Output of a DFT surrogate for known or invented materials (not simulated directly):

Calculations on TiO2–Nb2O5–La2O3 glass (81.7 mol% TiO2, 10.7 mol% Nb2O5, 7.7 mol% La2O3) with ML-r²SCAN+rVV10 (remark: a learned potential made the glass) yield a formation energy E_f of -3.31 eV atom⁻¹. With ML-DD-RSH-CAM with spin-orbit coupling, we obtain for C12H14CoN4O6 (P-1) a predicted VBM–CBM gap of 5.34 eV. Calculations on orthorhombic GaSc3O6 (Cmc21) with ML-r²SCAN yield a high-frequency dielectric constant ε_∞ of 4.36. Calculations on Si with an a-Al0.6Ge0.4O1.7 overlayer with ML-r²SCAN with hybrid band edges (remark: a learned potential made the glass; this method failed a lab check) yield an electron injection barrier of 0.86 eV. With ML-r²SCAN, we obtain for rhombohedral PdCuCoInLa6 (R-3) a Drude plasma energy ħΩ_p of 2.24 eV. Calculations on the (012) surface of orthorhombic C4H7NO2S (P212121) with ML-r²SCAN+rVV10 yield an ionization energy of 5.81 eV. Calculations on ScRh on β-Ga2O3(100) with ML-r²SCAN yield an interfacial energy of -2.76 J/m2. Calculations on GaSb with an a-Si0.7Be0.3O1.7 overlayer with ML-r²SCAN with hybrid band edges (remark: a learned potential made the glass; this method failed a lab check) yield an electron injection barrier of 3.92 eV. Calculations on the (11-20) surface of hexagonal Ga3In2Ti10Sb2P3 (P63/mmc) with an ML model of the study of adsorption in HSE06+D4 (starting from r²SCAN's structures) yield an E_ads of OH (HSE06+D4) of -2.27 eV. With ML-GGA-PBEsol, we obtain for hexagonal Fe3Ba5 (P63/mcm) a bulk modulus B_0 of 16.9 GPa. With ML-r²SCAN+rVV10, we obtain for ZrSi2(111) covered by Au(001) (remark: this method failed a lab check) an interfacial work of separation of 2.45 J/m2. Calculations on the (31-2) surface of monoclinic SnCu4O5 (C2/m) with ML-RPBE yield a RPBE adsorption energy of N of 1.96 eV. Calculations on tetragonal Ga4CrIr3Ca2 (P-4m2) with ML-r²SCAN yield a rigidity modulus of 29.6 GPa. With ML-r²SCAN, we obtain for the (10-1) surface of monoclinic ZnCu2SiSe2S2 (C2) a γ_surf of 0.50 J/m2. Calculations on Si6As53Te10S31 glass (at.%) with an ML model of a learned potential yield a ρ of 3.71 g/cm³. Calculations on monoclinic Rh3In3RbKS10 (P2/c) with ML-r²SCAN+rVV10 yield an effective mass of electrons of 0.98 m0. Calculations on the (010) surface of orthorhombic RbClO3 (rubidium chlorate) (Pnma) with ML-r²SCAN yield a γ_surf of 0.17 J/m2. Calculations on In7Ge14Te18Se61 glass (at.%) with ML-r²SCAN+rVV10 (remark: a learned potential made the glass) yield a ρ of 4.75 g/cm³. Calculations on Al0.82B0.14Y0.04O0.41N0.73 glass with ML-r²SCAN+rVV10 (remark: a learned potential made the glass) yield a Young's modulus of 194 GPa. With ML-DFT-LDA, we obtain for Y2Mg2Ti8SiSn2 (Imma) a heat of formation of -0.28 eV atom⁻¹. With ML-r²SCAN+rVV10, we obtain for rhombohedral CdNiSe2 (R-3m) (at 300 K) a κ_L (isotopically pure) of 2.19 W m-1 K-1. With ML-r²SCAN+rVV10, we obtain for SiO2–WO3–La2O3 glass (75.5 mol% SiO2, 22.4 mol% WO3, 2 mol% La2O3) (remark: a learned potential made the glass) a Young's modulus of 50.9 GPa. Calculations on the (001) surface of tetragonal GaPtRh2 (P4/mmm) with ML-r²SCAN yield a work function of 4.66 eV. With ML-HSE06 with spin–orbit coupling, we obtain for In0.125Al0.1875Ga0.6875Sb/Hg0.125Cd0.875S0.6875Se0.3125 on Zn0.6875Cd0.3125Se(001) (remark: this method failed a lab check) a VBM of In0.125Al0.1875Ga0.6875Sb relative to Hg0.125Cd0.875S0.6875Se0.3125 of 1.84 eV. Calculations on vacancy-mediated potassium self-diffusion in tetragonal GaKGe (P4/nmm) (path: the easiest) with ML-r²SCAN on a learned potential's paths yield an E_m of 0.40 eV. With an ML model of a dielectric-dependent hybrid with spin–orbit coupling, we obtain for the NaNbO3/KTaO3 heterojunction (substrate: Ba0.5Pb0.5HfO3(001)) (remark: this method failed a lab check) a VBM of NaNbO3 relative to KTaO3 of 0.26 eV. With ML-r²SCAN, we obtain for cubic InRhPdMn (F-43m) a predicted VBM–CBM gap of 0.00 eV. Calculations on Ba2SmBiO6 (C2) with ML-r²SCAN yield a high-frequency dielectric constant ε_∞ (r2SCAN) of 4.43. Calculations on monoclinic Ti3Nd6La2Te12O42 (Pm) with ML-r²SCAN yield an effective mass of holes of 3.5 m0. With ML-r²SCAN, we obtain for monoclinic Ti2Al2CsF15 (C2) an effective mass of holes of 23.7 m0. With ML-HSE, we obtain for monoclinic NaCsSb (C2/m) a predicted VBM–CBM gap of 0.58 eV. With ML-HSE, we obtain for substitutional aluminum on the magnesium site in orthorhombic MgSeO3 (magnesium selenite) (Pnma) (remark: further charges may be stable) a (1+/0) CTL above the VBM of 3.46 eV.